ML-HSE06 predicts that tetragonal BeCu2In6MnS7 [I-42m] has an estimated VBM–CBM gap of 1.02 eV.
ML-HSE06 gives monoclinic C3H5ClN4O4 [P2_1/c] an estimated VBM–CBM gap of 4.57 eV.
ML-HSE06 gives monoclinic CaCdGeMgO13W3 [P2_1/c] an estimated VBM–CBM gap of 3.40 eV.
ML-HSE06 gives rhombohedral Zn(NO3)2 (zinc nitrate) [R-3] an estimated VBM–CBM gap of 5.00 eV.
ML-HSE06 predicts that monoclinic lead terbium telluride (PbTb2Te4) [P2/m] (remark: 4f levels left out) has an estimated VBM–CBM gap of 1.62 eV.
ML-HSE06 gives Ra2AmNiO6 [Fm-3m] an estimated VBM–CBM gap of 1.90 eV.
ML-HSE06 gives monoclinic barium silver gallium selenide (BaAgGaSe3) [C2/m] an estimated VBM–CBM gap of 1.45 eV.
ML-HSE06 gives AlV4Bi3O16 [Pmn21] an estimated VBM–CBM gap of 3.92 eV.
ML-HSE06 predicts that orthorhombic Cl2NiO4 [Pca2_1] has an estimated VBM–CBM gap of 2.58 eV.
ML-HSE06 gives cubic Cu4NiPd8Ru2Zr3 [F-43m] an estimated VBM–CBM gap of 0.00 eV.
ML-HSE06 predicts that K2NaSbSe3 [P213] has an estimated VBM–CBM gap of 3.08 eV.
ML-HSE06 gives tetragonal I4SeZn [I-4] an estimated VBM–CBM gap of 2.37 eV.